Surrogate-model predictions

estimated r²SCAN+rVV10 predicts that P63/mmc Ta2GaC(0001) on R-3 MgPSe3(0001) (remark: this method failed a lab check: work of separation) has an interface separation energy of 3.61 J/m². estimated r²SCAN+rVV10 predicts that the Nb(110)/ZrO2-ended BaZrO3(001) (cubic perovskite structure) interface (remark: this method failed a lab check: a work of adhesion's change between two substrates) has a work of interfacial separation per unit area of 1.75 J/m². estimated r²SCAN+rVV10 gives Fd-3m ZrMo2(111) on Fm-3m Rh(111) an interface separation energy of 5.9 J/m². estimated r²SCAN+rVV10 predicts that Cmcm La3TaO7(100)/Fm-3m LiCl(100) has an interface separation energy of 0.4 J/m². estimated r²SCAN+rVV10 gives Cmcm CrB(010)/R-3c InF3(11-20) (remark: this method failed a lab check: work of separation) an interface separation energy of 1.82 J/m². estimated r²SCAN+rVV10 predicts that Fm-3m ScSe(100) on P212121 As2O5(100) (remark: this method failed a lab check: work of separation) has an interface separation energy of 2.98 J/m². estimated r²SCAN+rVV10 gives Fm-3m TiC(100)/P-6m2 TaN(10-11) an interface separation energy of 3.6 J/m². estimated r²SCAN+rVV10 predicts that Cmc2_1 Gd3GaO6(110)/F-43m ZnTe(110) has an interface separation energy of 0.47 J/m². estimated r²SCAN+rVV10 gives I4/mcm Pt3Ge(101) on Pm-3m TmAu(110) an interface separation energy of 3.52 J/m². estimated r²SCAN+rVV10 gives P6_3/mmc Ti3AlC2(0001)/P6_3/mmc Hf(0001) an interface separation energy of 4.21 J/m². estimated r²SCAN+rVV10 gives Im-3m W(110)/R-3 YI3(0001) (remark: this method failed a lab check: work of separation) an interface separation energy of 0.32 J/m². estimated r²SCAN+rVV10 gives P4/nmm ZrSiS(001)/Fm-3m NbN(100) an interface separation energy of 1.2 J/m². estimated r²SCAN+rVV10 gives Fm-3m Ag(100) on Pm-3m YPt3(100) an interface separation energy of 3.55 J/m². estimated r²SCAN+rVV10 predicts that I4_1md NbP(001)/P-3m1 Mg3Sb2(0001) (remark: this method failed a lab check: work of separation) has an interface separation energy of 2.51 J/m². estimated r²SCAN+rVV10 gives P-6m2 MoC(11-20)/Pmmn TaNi3(010) an interface separation energy of 4.56 J/m². estimated r²SCAN+rVV10 predicts that the Pt3Sn(111)/WSi2(101) (molybdenum disilicide structure) interface (remark: this method has passed no lab check, and failed one on pairs that react) has a work of interfacial separation per unit area of 3.3 J/m². estimated r²SCAN+rVV10 gives Fd-3m ZrW2(110)/P3_221 SiO2(10-10) (remark: this method failed a lab check: work of separation) an interface separation energy of 3.25 J/m². estimated r²SCAN+rVV10 predicts that F-43m CuCl(110)/Fm-3m Rb2O(110) has an interface separation energy of 0.98 J/m². estimated r²SCAN+rVV10 gives Pbcn Rh2O3(100)/P-43m Cu3TaS4(110) an interface separation energy of 1.11 J/m². estimated r²SCAN+rVV10 gives Pnma MoO3(100)/Imma Zn2SnO4(001) [spinel (100)] an interface separation energy of 0.57 J/m². estimated r²SCAN+rVV10 gives R-3m Ba2PCl(01-12)/Fm-3m Li2Te(111) an interface separation energy of 0.73 J/m². estimated r²SCAN+rVV10 gives Pm-3m LaPd3(100)/P6_3/mcm Zr5Ge3(10-10) an interface separation energy of 4.08 J/m². estimated r²SCAN+rVV10 gives Fddd TiSi2(010) on Pm-3m LaPd3(100) an interface separation energy of 3.69 J/m². estimated r²SCAN+rVV10 gives R-3m Bi4Se3(0001) on Pm-3m PrB6(111) an interface separation energy of 0.5 J/m². estimated r²SCAN+rVV10 predicts that the AgMg(110)/SiC(110) (zinc blende structure) interface (remark: this method failed its lab check) has a work of interfacial separation per unit area of 2.02 J/m². estimated r²SCAN+rVV10 predicts that Fd-3m YRh2(100)/P6_3/mmc Cd(10-11) has an interface separation energy of 2.79 J/m². estimated r²SCAN+rVV10 predicts that Pm-3m CoAl(100)/Fm-3m TaN(100) has an interface separation energy of 4.25 J/m². estimated r²SCAN+rVV10 gives P6_3/mmc Ta2GaC(0001)/P4/mbm YB4(100) an interface separation energy of 3.05 J/m². estimated r²SCAN+rVV10 predicts that Pm-3n Mo3Si(100)/Pnma ZrPtGe(001) has an interface separation energy of 3.78 J/m². estimated r²SCAN+rVV10 predicts that P-6m2 TaN(10-10) on I4/mmm Mn2Au(001) has an interface separation energy of 2.7 J/m². estimated r²SCAN+rVV10 gives Pm-3m LaB6(111) on R-3m Sr3V2O8(0001) (remark: this method failed a lab check: work of separation) an interface separation energy of 0.9 J/m². estimated r²SCAN+rVV10 gives Pm-3m MgAg(110)/R3c BiFeO3(11-20) (remark: this method failed a lab check: work of separation) an interface separation energy of 2.14 J/m².